Learned estimates of DFT results for real and hypothetical materials (not calculations).

[ML-RPBE] LiMgSbTaC2Te2 (space group R-3m), (10-17) surface: DFT-RPBE CO adsorption energy = -0.6 eV
[ML-HSE06 with spin–orbit coupling] GaAs0.5625Sb0.4375/In0.875Ga0.125As on InP(001) (remark: this method failed a lab check): conduction band discontinuity ΔE_c (positive if higher in the second layer) = -0.6 eV
[ML-DFT (r2SCAN)] Co₃Ni₄Ir₅Pt₄(301) (space group P4/mbm): vacuum work function = 5.2 eV
[ML-DFT (r2SCAN)] LiBa₄Sb₃O₁₂(211) (space group Im3̄m), from the bulk band edges: E_vac − E_VBM = 5.4 eV